Learned estimates of DFT results for materials that may not exist.

In2Al4AsP5 [Cm], Si on P's site; an ML model of the study of a defect (r2SCAN+rVV10, against HSE06's band edges, with one trapped carrier's self-interaction removed) (remark: further charges may be stable); defect formation energy at mid-gap under the most favorable growth conditions 1.09 eV
CaCN$_2$ [R-3m, rhombohedral], Ca self-interstitial, under the most favorable growth conditions for the defect; ML-r2SCAN with HSE06 band edges (remark: further charges may be stable); formation energy (E$_F$ = E$_g$/2) 2.01 eV
cubic K$_2$CsSb, Cr substituting for K, under the most favorable growth conditions for the defect; ML-r2SCAN+rVV10 with HSE06 band edges (remark: further charges may be stable); formation energy (E$_F$ = E$_g$/2) 1.65 eV
ZnCu$_2$GeS$_4$ [Pmn2$_1$, orthorhombic], F substituting for S, under the most favorable growth conditions for the defect; ML-r2SCAN with HSE06 band edges (remark: further charges may be stable); formation energy (E$_F$ = E$_g$/2) 1.55 eV
titanium tin oxide (Ti$_3$SnO$_8$) [P2, monoclinic], Cl in an interstitial position; an ML model of the study of a defect (r2SCAN, against HSE06's band edges, with one trapped carrier's self-interaction removed) (remark: further charges may be stable); defect formation energy at mid-gap under the most favorable growth conditions 6.23 eV
barium calcium oxide (Ba$_3$Ca$_2$O$_5$) [C2/m, monoclinic], Ca-on-Ba antisite, under the most favorable growth conditions for the defect; ML-r2SCAN with HSE06 band edges (remark: further charges may be stable); formation energy (E$_F$ = E$_g$/2) 0.10 eV
Cd$_8$Te$_7$Se [F-43m, cubic], Y substituting for Cd, under the most favorable growth conditions for the defect; ML-r2SCAN+rVV10 with HSE06 band edges (remark: further charges may be stable); formation energy (E$_F$ = E$_g$/2) 0.89 eV
In$_4$Se$_3$S [P6$_3$mc, hexagonal], O substituting for S, under the most favorable growth conditions for the defect; ML-r2SCAN+rVV10 with HSE06 band edges (remark: further charges may be stable); formation energy (E$_F$ = E$_g$/2) 0.85 eV
hafnium tin oxide (Hf$_3$SnO$_8$) [I-42m, tetragonal], O vacancy defect, under the most favorable growth conditions for the defect; ML-r2SCAN with HSE06 band edges (remark: further charges may be stable); formation energy (E$_F$ = E$_g$/2) 0.92 eV
Cu2Al2Te3S [C2], Mg on Cu's site, in the growth that favours it most; ML-r2SCAN+rVV10 with HSE06 band edges (remark: further charges may be stable); formation energy (E$_F$ = E$_g$/2) 1.23 eV
GeO$_2$ [P3$_1$21, trigonal], Sm substituting for Ge, under the most favorable growth conditions for the defect; ML-r2SCAN with HSE06 band edges (remark: further charges may be stable); formation energy (E$_F$ = E$_g$/2) 3.50 eV
Ga2AlTe3 [C2/m], N on Te's site; an ML model of the study of a defect (r2SCAN+rVV10, against HSE06's band edges) (remark: further charges may be stable); defect formation energy at mid-gap under the most favorable growth conditions 2.35 eV
neodymium selenide (Nd$_2$Se$_3$) [Fddd, orthorhombic], Se vacancy defect, under the most favorable growth conditions for the defect; ML-r2SCAN+rVV10 with HSE06 band edges (remark: further charges may be stable); formation energy (E$_F$ = E$_g$/2) 0.69 eV
MoW$_7$Ca$_7$RaO$_{32}$ [C2, monoclinic], N substituting for O, under the most favorable growth conditions for the defect; ML-r2SCAN with HSE06 band edges (remark: further charges may be stable); formation energy (E$_F$ = E$_g$/2) 2.37 eV
silver bismuth indium sulfide (AgBi$_2$InS$_5$) [Cmc2$_1$, orthorhombic], Pb substituting for Bi, under the most favorable growth conditions for the defect; ML-r2SCAN with HSE06 band edges (remark: further charges may be stable); formation energy (E$_F$ = E$_g$/2) -0.04 eV
Ge$_4$TeSe$_3$ [R3m, rhombohedral], F substituting for Se, under the most favorable growth conditions for the defect; ML-r2SCAN+rVV10 with HSE06 band edges (remark: further charges may be stable); formation energy (E$_F$ = E$_g$/2) 1.38 eV